Estimates from a network trained on simulations for real and hypothetical materials

InAg₂SbTe₄ (No. 121) | ML-GW (G₀W₀@r2SCAN) | predicted minimum direct band gap 1.02 eV
In₂Sr₂O₅ (No. 9) | ML-r²SCAN | predicted minimum direct band gap 1.74 eV
C15H9F9Sn (P-1) | ML-r2SCAN+rVV10 | predicted minimum direct band gap 3.67 eV
CuBaP₂O₇ (No. 2) | ML-r²SCAN | predicted minimum direct band gap 1.74 eV
Ca3Zr2WO9 (P-3m1) | ML-r2SCAN+U | predicted minimum direct band gap 1.28 eV
AuIrF₆ (No. 15) | ML-HSE06 | predicted minimum direct band gap 1.31 eV
Sn₅Sr₄Ba₆Te₂₀ (No. 166) | ML-HSE06 | predicted minimum direct band gap 0.86 eV
AgZrLiS₃ (No. 119) | ML-HSE06 | predicted minimum direct band gap 1.47 eV